Estimated by a model fitted to DFT

When La(111) on Pd2Si(10−11) (Fe2P structure) is calculated with estimated r2SCAN+rVV10 (remark: this method has passed no lab check, and failed one on pairs that react), the W_sep is 3 J/m².

We ran estimated r2SCAN+rVV10 on cubic NbIr3(100) with a cubic TaC(100) overlayer and found that its W_sep is 3.7 J/m².

When cubic NaF(100) with a tetragonal Nb5Se4(100) overlayer is calculated with estimated r2SCAN+rVV10 (remark: this method failed a lab check: work of separation), the W_sep is 0.1 J/m².

We ran estimated r2SCAN+rVV10 on tetragonal SnO2(110) with a cubic Mo3Ga(110) overlayer (remark: this method failed a lab check: work of separation) and found that its W_sep is 2.7 J/m².

We ran estimated r2SCAN+rVV10 on tetragonal NbRu(101) with a cubic CuAu3(111) overlayer and found that its W_sep is 3.5 J/m².

We ran estimated r2SCAN+rVV10 on a film of Ir(111) on Ti-terminated 211 MAX-type Ti2AlC(0001) (remark: this method has passed no lab check, and failed one on pairs that react) and found that its W_sep is 6.2 J/m².

When a film of Be(0001) on rock salt-type VN(001) is calculated with estimated r2SCAN+rVV10 (remark: this method has passed no lab check, and failed one on pairs that react), the W_sep is 1.7 J/m².

When rhombohedral RbLaO2(10-14) with a cubic La2Hf2O7(110) overlayer is calculated with estimated r2SCAN+rVV10, the W_sep is 1 J/m².

When rhombohedral NaYS2(10-14) with a cubic Si(110) overlayer is calculated with estimated r2SCAN+rVV10, the W_sep is 0.8 J/m².

We ran estimated r2SCAN+rVV10 on a film of Ca(001) on rock salt-type TaC(110) (remark: this method has passed no lab check, and failed one on pairs that react) and found that its W_sep is 3.1 J/m².

We ran estimated r2SCAN+rVV10 on R-3m NiCl2(0001) on P63mc CdS(10-10) and found that its W_sep is 0.2 J/m².

We ran estimated r2SCAN+rVV10 on hexagonal WC(10-11) with a hexagonal Dy(10-10) overlayer and found that its W_sep is 3.6 J/m².